Estimated by a model fitted to DFT

1. cubic scandium oxide, complex of an aluminum atom occupying a scandium lattice site and a lithium atom occupying a scandium lattice site (AlSc–LiSc): ML-estimated hybrid DFT (HSE06) binding energy (positive if they attract) (Al_Sc(0) + Li_Sc(-2) → Al_Sc–Li_Sc(-2)) 0.21 eV
2. alpha-quartz germanium dioxide, complex of a carbon atom occupying an oxygen lattice site and a missing germanium atom (CO–VGe): estimated hybrid DFT (HSE06) binding energy (positive if they attract) (between neutral defects) 5.82 eV
3. GaP (gallium phosphide), complex of a strontium atom occupying a gallium lattice site and interstitial hydrogen (Sr_Ga–H_i): ML-hybrid DFT (HSE06) (remark: shallow levels aren't counted) transition level above valence band (0/-2) 1.92 eV
4. rutile TiO2 in P42/mnm, vacancy of O next to interstitial Na: estimated hybrid DFT (HSE06) (remark: shallow levels aren't counted) transition level above valence band (+3/+1) 3.03 eV
5. diamond cubic Si in Fd-3m, As on Si's site next to Pd on Si's site: estimated hybrid DFT (HSE06) (remark: shallow levels aren't counted) transition level above valence band (+1/0) 0.55 eV
6. ZnTe (zinc telluride), complex of an indium atom occupying a zinc lattice site and a titanium atom occupying a zinc lattice site (InZn–TiZn): surrogate hybrid DFT (HSE06) (remark: shallow levels aren't counted) transition level above valence band (+1/0) 1.91 eV
7. monoclinic HfO2 in P21/c, Si on O's site next to interstitial Be: ML-predicted hybrid DFT (HSE06) binding energy (positive if they attract) (Si_O(+2) + Be_i(+2) → Si_O–Be_i(+4)) -0.17 eV
8. zinc-blende SiGe, complex of a fluorine atom occupying a silicon lattice site and a tin atom occupying a silicon lattice site (FSi–SnSi), an ordered alloy: estimated hybrid DFT (HSE06) binding energy (positive if they attract) (F_Si(-1) + Sn_Si(0) → F_Si–Sn_Si(-1)) 0.49 eV
9. HfZrO4 (HZO) in Pc, complex of a lithium atom occupying a zirconium lattice site and a tantalum atom occupying a hafnium lattice site (LiZr–TaHf), an ordered alloy: ML-hybrid DFT (HSE06) (remark: shallow levels aren't counted) transition level above valence band (-3/-4) 5.46 eV
10. CoSi2 (cobalt disilicide) in Fm-3m, vacancy-assisted diffusion of substitutional aluminum on silicon sites, fluorite-type: estimated DFT (r2SCAN) migration barrier 1.96 eV
11. wurtzite ZnO in P63mc, S on O's site next to Te on O's site: ML-estimated hybrid DFT (HSE06) (remark: shallow levels aren't counted) transition level above valence band (+1/0) 0.75 eV
12. GaAs (gallium arsenide), complex of a molybdenum atom occupying a gallium lattice site and a nickel atom occupying a gallium lattice site (MoGa–NiGa): estimated hybrid DFT (HSE06) (remark: shallow levels aren't counted) transition level above valence band (+1/0) 0.44 eV
13. 4H-SiC in P63mc, Ge on Si's site next to Se on C's site: surrogate hybrid DFT (HSE06) binding energy (positive if they attract) (Ge_Si(0) + Se_C(+2) → Ge_Si–Se_C(+2)) -0.07 eV
14. hexagonal boron nitride, complex of an antimony atom occupying a boron lattice site and an antimony atom occupying a boron lattice site (SbB–SbB): estimated hybrid DFT (HSE06) binding energy (positive if they attract) (Sb_B(0) + Sb_B(0) → Sb_B–Sb_B(0)) 0.65 eV
15. theta-alumina, complex of a silver atom occupying an aluminum lattice site and interstitial vanadium: ML-hybrid DFT (HSE06) binding energy (positive if they attract) (Ag_Al(-2) + vanadium_i(+1) → Ag_Al–vanadium_i(-1)) 1.75 eV
16. bixbyite indium oxide in Ia-3, complex of a nitrogen atom occupying an oxygen lattice site and interstitial manganese (N_O–Mn_i): ML-estimated hybrid DFT (HSE06) (remark: shallow levels aren't counted) transition level above valence band (+1/0) 2.48 eV
17. ZnSe in F-43m, Br migration by the interstitial mechanism, zinc-blende, charge +1: surrogate DFT (r2SCAN) migration barrier 0.73 eV
18. cubic yttrium oxide, complex of a chlorine atom occupying an oxygen lattice site and a missing oxygen atom (ClO–VO): ML-predicted hybrid DFT (HSE06) (remark: shallow levels aren't counted) transition level above valence band (+1/0) 4.95 eV
19. C in Fd-3m, O on C's site next to interstitial Fe: ML-hybrid DFT (HSE06) (remark: shallow levels aren't counted) transition level above valence band (+1/0) 2.26 eV
20. β-silicon nitride, complex of a carbon atom occupying a silicon lattice site and a calcium atom occupying a silicon lattice site (CSi–CaSi): ML-estimated hybrid DFT (HSE06) (remark: shallow levels aren't counted) transition level above valence band (+1/0) 0.64 eV
21. InP (indium phosphide), complex of a molybdenum atom occupying an indium lattice site and a niobium atom occupying an indium lattice site (MoIn–NbIn): ML-predicted hybrid DFT (HSE06) binding energy (positive if they attract) (Fermi level at the conduction band's bottom) 0.34 eV
22. β-Ga2O3 in C2/m, vacancy of Ga next to interstitial Li: ML-predicted hybrid DFT (HSE06) (remark: shallow levels aren't counted) transition level below conduction band (0/-1) 2.85 eV
23. Ge (germanium), vacancy-assisted diffusion of substitutional calcium on germanium sites, charge state -2: ML-estimated DFT (r2SCAN) migration barrier 1.95 eV
24. GaN (gallium nitride), complex of a silicon atom occupying a nitrogen lattice site and interstitial lithium (Si_N–Li_i): estimated hybrid DFT (HSE06) binding energy (positive if they attract) (Si_N(0) + Li_i(+1) → Si_N–Li_i(+1)) 0.33 eV
25. α-quartz silica in P3221, complex of a magnesium atom occupying a silicon lattice site and an antimony atom occupying a silicon lattice site (MgSi–SbSi): ML-predicted hybrid DFT (HSE06) binding energy (positive if they attract) (Mg_Si(-2) + Sb_Si(+1) → Mg_Si–Sb_Si(-1)) 2.34 eV
26. CdTe (cadmium telluride), complex of a molybdenum atom occupying a cadmium lattice site and a strontium atom occupying a cadmium lattice site (MoCd–SrCd): ML-estimated hybrid DFT (HSE06) binding energy (positive if they attract) (Mo_Cd(0) + Sr_Cd(0) → Mo_Cd–Sr_Cd(0)) 0.08 eV
27. rhombohedral lanthanum aluminate, complex of a boron atom occupying a lanthanum lattice site and interstitial nickel (B_La–Ni_i): ML-hybrid DFT (HSE06) binding energy (positive if they attract) (B_La(0) + Ni_i(0) → B_La–Ni_i(0)) 2.02 eV
28. CuAu-type InGaAs2, complex of a fluorine atom occupying an arsenic lattice site and a zinc atom occupying an indium lattice site (FAs–ZnIn), an ordered alloy: ML-estimated hybrid DFT (HSE06) binding energy (positive if they attract) (between neutral defects) 1.3 eV
29. m-zirconia, complex of a cadmium atom occupying a zirconium lattice site and a hafnium atom occupying a zirconium lattice site (CdZr–HfZr): surrogate hybrid DFT (HSE06) (remark: shallow levels aren't counted) transition level above valence band (0/-2) 1.16 eV
30. tungstenite (tungsten disulfide) in P63/mmc, complex of a lithium atom occupying a tungsten lattice site and a tantalum atom occupying a tungsten lattice site (LiW–TaW): ML-hybrid DFT (HSE06) binding energy (positive if they attract) (Li_W(-1) + Ta_W(-1) → Li_W–Ta_W(-2)) -0.18 eV
31. TiN in Fm-3m, Fe migration by the vacancy mechanism, rock-salt, on Ti's site, paired with a vacancy of Ti: surrogate DFT (r2SCAN) migration barrier 3.33 eV
32. CaF2 in Fm-3m, Cr migration by the interstitial mechanism, fluorite-type, charge +3: ML-predicted DFT (r2SCAN) migration barrier 2.13 eV